| Compound | Space group | Method | Elastic constant (C12) [GPa] |
|---|---|---|---|
| Al₂Ni₂Ge₃ | Im3̄m | ML-r2SCAN meta-GGA | 88 |
| Pr₃NbO₇ | P1̄ | ML-r2SCAN meta-GGA | 99 |
| CaCrGa(P₂O₇)₂ | P1 | ML-r2SCAN+U | 39 |
| CaCoPdN₂ | I4̄m2 | ML-r2SCAN meta-GGA | 86 |
| NiIrF6 | R-3 | ML-r2SCAN+U | 14 |
| Sr2NbO3N | Pnma | ML-r2SCAN meta-GGA | 72 |
| Cd₃InO | Pm3̄m | ML-r2SCAN meta-GGA | 62 |
| HfPt4In | F-43m | ML-r2SCAN meta-GGA | 174 |